Values estimated by a neural network for materials that may not exist (not simulated directly).

[ML-HSE06 + SOC] GaAs1−xSbx (x = 0.8125)/AlAs heterojunction on a (001) ZnS substrate (remark: this method failed a lab check): conduction band offset ΔE_c (positive if lower in GaAs0.1875Sb0.8125) = -0.13 eV
[ML-DFT (r2SCAN)] Sn4PbF10 (I4/mmm): average electron effective mass = 0.83 m_e
[ML-hybrid DFT (HSE06)] K2Mn3Te4 (Fddd): formation energy = -0.92 eV/atom
[ML-DFT (r2SCAN)] Cu3FeS4 (P3m1): α_V/3 at 300 K = 8.8 ×10⁻⁶ K⁻¹
[ML-DFT (PBEsol)] hexagonal Tb6CoTe2 (P-62m, No. 189): bulk modulus B = 65 GPa
[ML-DFT (r2SCAN)] La4Si3Pt7Rh (Cc): unscreened plasma frequency = 2.22 eV
[ML-DFT (r2SCAN)] rhombohedral Gd2UN4 (R3, No. 146): ε(0) = 29.2
[ML-DFT (r2SCAN)] monoclinic Ru2Ir3 (C2/c, No. 15), (10-1) facet: surface energy = 3.05 J m-2